ML estimates for materials that may not exist (not first-principles results)

ML-HSE06 run on CdC4N2H4Cl2 in C2/m, missing C atom (remark: further charges may be stable) finished: (1+/0) donor level above the valence band = 1.76 eV
ML-r2SCAN+rVV10 run on Pm-3m Sr3BiN(100) on Pbcn V2C(111) (remark: this method failed a lab check) finished: ideal work of separation = 2.53 J/m^2
ML-r2SCAN run on Ti3RuC4 in Pm-3m finished: estimated band gap = 0.00 eV
ML-r2SCAN+D3 run on amorphous Si27Se73 (remark: a learned potential made the glass) finished: estimated gap without tail states = 2.21 eV
ML-r2SCAN run on Sr3Sb/a-HfSiO4 interface (remark: a learned potential made the glass) finished: work per unit area to separate the interface without relaxation = 2.51 J/m^2
ML-r2SCAN run on Sc4GaGeC2 in P-6m2 finished: E_f = -0.70 eV atom⁻¹
ML-r2SCAN run on Sr4SiN4 in P-1 finished: estimated band gap = 1.24 eV
ML-r2SCAN+rVV10 run on tetragonal BaO2(001) grown on cubic CdS(110) (remark: this method failed a lab check) finished: ideal work of separation = 0.41 J/m^2
ML-LDA run on Zr3RuRhPtSn3 in P-6 finished: bulk modulus B0 = 169 GPa
ML-r2SCAN+rVV10 with HSE06 band edges run on Fm-3m MgSe(100) on I4/m Ga2Te5(101) finished: valence band offset of MgSe with respect to Ga2Te5 = -0.47 eV
ML-r2SCAN+rVV10 run on ML PdS2 contacted by W(111) finished: energy per unit area to separate the interface into unrelaxed slabs = 5.79 J/m^2
ML-r2SCAN+rVV10 with HSE06 band edges run on Fm-3m Cu(111) on Fm-3m Li2Te(111) (remark: this method failed a lab check) finished: Schottky barrier Φn = 1.04 eV
ML-r2SCAN with hybrid band edges run on a-Lu0.9Ti0.1O1.55 gate dielectric on ML MoS2 (remark: a learned potential made the glass; this method failed a lab check) finished: CBO (barrier for electrons) = 3.13 eV
ML-r2SCAN run on Ba24Sr7CaO32 in R3m (remark: without LO-TO splitting) finished: highest phonon wavenumber at q = 0 (without LO–TO splitting) = 450 1/cm
ML-r2SCAN with HSE06 band edges run on Sr2NF in Fd-3m, C substituting for N (remark: further charges may be stable) finished: (0/1−) acceptor level above the valence band = 1.97 eV
ML-r2SCAN run on Hg2MnZnS4 in I-42m finished: CBM effective mass = 0.151 mₑ
ML-r2SCAN run on amorphous 58La2O3·42Ta2O5 (remark: a learned potential made the glass) finished: static k value = 21.8
ML-r2SCAN+U run on FeVSi2O6 in P1 finished: E_f = -2.59 eV atom⁻¹
ML-HSE06, on the structure from r2SCAN run on Li3Mg2US6 in C2/m finished: electronic contribution to the relative permittivity at the HSE06 level = 5.22
ML-RPBE run on CdIn2S4 in I-4, (100) surface finished: DFT-RPBE adsorption energy E_ads of H = 0.39 eV
ML-r2SCAN+rVV10 run on orthorhombic Cs2Se3(010) grown on cubic BaZrO3(100) (remark: this method failed a lab check) finished: ideal work of separation = 0.66 J/m^2
ML-HSE06 + SOC run on In0.4375Ga0.5625As/AlP on InP(110) (remark: this method failed a lab check) finished: valence band offset of In0.4375Ga0.5625As with respect to AlP = 0.68 eV
ML-r2SCAN+rVV10 run on La4O4N in R-3m, (10-14) surface plane finished: surface energy per unit area = 0.93 J/m^2
ML-r2SCAN with HSE06 band edges run on Ag2CdSiS4 in Pmn21, N substituting for S (remark: further charges may be stable) finished: (0/1−) acceptor level above the valence band = 0.68 eV